orthorhombic MgGe3S7 (Cmcm, No. 63) was studied in ML-r2SCAN, where its r2SCAN electronic dielectric constant equals 5.23.
a film of Ni3Pt on amorphous SiO2 was studied in ML-r2SCAN (remark: a learned potential made the glass), where its ideal work of separation with unrelaxed surfaces equals 0.75 J/m2.
Within ML-r2SCAN, triclinic Cs2Pd(SeO4)2 (P-1, No. 2) is found to have an εs of 5.50.
Within ML-r2SCAN+rVV10, quasi-harmonic to first order, K3RbNa2V2O8 (P21/m) is found to have a mean linear thermal expansion coefficient at 300 K from r2SCAN of 22.7 10⁻⁶/K.
Within ML-r2SCAN+rVV10 with HSE06 band edges, the TaO2 (100)/LaCuO2 (01-12) interface (remark: this method failed a lab check) is found to have a Schottky barrier Φn of 1.21 eV.
The (3 1 0) facet of tetragonal Sc2Ru5GaB2 (P4/mbm, No. 127) was studied in ML-r2SCAN, where its surface formation energy equals 2.38 J/m2.
triclinic TlPbCuSiO4 (P-1, No. 2) was studied in ML-r2SCAN+U, where its effective mass of electrons equals 0.78 m0.
Within ML-DD-r2SCANH with spin-orbit coupling, cubic Sc2Hf2O7 (Fd-3m, No. 227) is found to have an estimated band gap of 4.80 eV.
Within an ML model of the study of a defect (r2SCAN+rVV10, against HSE06's band edges), the point defect Cu_i in orthorhombic CsNa2BSe3 (Pmmn, No. 59) (remark: further charges may be stable) is found to have a defect formation energy at mid-gap under the most favorable growth conditions of 1.53 eV.
Within ML-r2SCAN, tetragonal Sr2ScPdC4 (P4/mmm, No. 123) is found to have a room-temperature resistivity of 40.3 μΩ·cm.
Within ML-r2SCAN, RuAs2O6 (C2/c) is found to have a rigidity modulus of 33.6 GPa.
the TmN (100)/AlAs (110) interface was studied in ML-r2SCAN+rVV10 (remark: this method failed a lab check), where its W_sep equals 0.83 J/m2.
monoclinic AgIBr2 (C2/m, No. 12) was studied in ML-r2SCAN+rVV10, where its estimated band gap equals 0.73 eV.
The (0001) facet of trigonal Y2Pt4IrPb (P-3m1, No. 164) was studied in ML-PBEsol, where its E_vac − EF equals 4.01 eV.
Within ML-r2SCAN+rVV10 with HSE06 band edges, the RuAl (110)–SrF2 (111) interface is found to have a Schottky barrier Φn of 3.27 eV.
Within ML-r2SCAN with HSE06 band edges, TiIr3 on β-Ga2O3(001) (remark: this method failed a lab check) is found to have a Schottky barrier Φn of 0.36 eV.
rhombohedral As4O10 (R3c, No. 161) was studied in ML-r2SCAN+rVV10, where its E_f equals -1.18 eV per atom.
Within ML-r2SCAN, the (1 1 0) facet of orthorhombic SnKO (Pmn2_1, No. 31) is found to have a surface formation energy of 0.26 J/m2.
trigonal PtAuSn2 (P-3m1, No. 164) was studied in ML-r2SCAN, where its estimated band gap equals 0.00 eV.
MgMn2MoO6 (P-42m) was studied in ML-r2SCAN+U, where its E_f equals -2.18 eV per atom.
The point defect Mg_Cu in orthorhombic BaCuScS3 (Cmcm, No. 63) was studied in ML-HSE06 (remark: further charges may be stable), where its charge-state transition level (0/1+) referenced to the VBM equals 1.75 eV.
Within ML-r2SCAN+rVV10 with HSE06 band edges, SnF4 (001)/Ge (100), fit 4 is found to have a ΔEv (SnF4 relative to Ge) of -5.55 eV.
Ti(0001) on InTaO4(−111) (wolframite structure) was studied in ML-r2SCAN+rVV10 with HSE06 band edges, where its Schottky barrier Φn equals 1.23 eV.
a film of NbY on amorphous SiO2 was studied in ML-r2SCAN (remark: a learned potential made the glass), where its ideal work of separation with unrelaxed surfaces equals 3.01 J/m2.